Approximate values from a learned model:

crystal	space group	system	theory	result
intermetallic CaZnAl3	I4mm, #107	-	ML-DFT (r2SCAN)	estimated band gap 0.00 eV
trizinc bis(orthophosphate)	P21/c, #14	(010) facet	ML-DFT (r2SCAN)	surface energy 0.66 J/m²